Rough figures, taken from calculations and perturbed at random

{"formula": "monoclinic ZrO2", "case": "complex of a Cl atom occupying an O site and Mg on the Zr site", "xc": "approximate HSE06", "E(-1/-2) − E_VBM [eV]": 5.43}
{"formula": "α-Al2O3", "case": "Mg_Al-V_Al complex", "xc": "approximate HSE06", "remark": "Mg_Al–v_Al(+1) can rearrange into a lower defect; the host may rearrange around Mg_Al–v_Al(+1); Mg_Al–v_Al(0) can rearrange into a lower defect; Mg_Al–v_Al can rearrange into a lower defect", "position of the +1/0 level above the VBM [eV]": 1.4}